crystal  space group  case  theory  remark  result
junction between Ga0.4375In0.5625As and Ga0.9375In0.0625As (substrate: GaAs(001))  -  -  ML-HSE06+SOC  this method failed a lab check  CBO (second layer − the first layer) 0.32 eV
ScHfO  Pmmn  -  ML-r²SCAN  -  formation energy from the elements -2.04 eV atom⁻¹
Ba3NCl3  Pm-3m  -  ML-HSE  -  estimated Eg 1.74 eV
SrNa2P4O12  P4/nbm  (111) surface plane, from the bulk band edges  ML-r²SCAN  -  ionization potential (IP) 7.18 eV
Ru2MgLi4  P42/mnm  (100) surface plane  ML-r²SCAN  -  surface energy per unit area 0.76 J m⁻²
Zn2SiO4  Pbca  P on Si's site  an ML model of the study of a defect (r2SCAN, against HSE06's band edges, with one trapped carrier's self-interaction removed)  further charges may be stable  E_f(defect) at EF = (EV + EC)/2 for the most favorable chemical potentials -1.04 eV
MgCa2P2  P-3m1  interstitial Mg  ML-HSE  further charges may be stable  E(+1/0) - E_VBM 1.90 eV
K2MgGeTe4  I-42m  at 300 K  ML-r²SCAN  -  κ_lat without phonon-isotope scattering 1.19 W/mK
W  Pm-3n  dilute Pd solute  ML-r²SCAN  -  E_sol relative to the pure solute element 0.66 eV
CaRhO(AsO4)  P-1  -  ML-r²SCAN  -  CBM effective mass 1.35 m₀
Al2O3 with a CaHf overlayer, with 2 interfacial O atoms per nm²  -  -  ML-r²SCAN  a learned potential made the glass; this method failed a lab check  effective metal work function 3.25 eV
Fe  P63/mmc  dilute Mn solute  ML-r²SCAN  -  E_sol relative to the pure solute element 0.17 eV
ordered Mg0.5Cd0.5GeAs2  I-4  Sc_Mg center  ML-r2SCAN+rVV10 with HSE06 band edges  further charges may be stable  E(+1/0) - E_VBM 1.05 eV
Pt7Ta  P4/mmm  pair of Ta_Pt and Pt_Ta antisite defects, charge: 0  ML-r²SCAN  -  antisite pair formation energy (nearby sites) 1.29 eV
TiC(100)–ML Bi2Te3 interface  -  -  ML-r2SCAN+rVV10  -  unrelaxed separation energy per unit area 0.43 J m⁻²
aluminum  P63/mmc  isolated Mo impurity  ML-r²SCAN  -  E_sol relative to the pure solute element -0.71 eV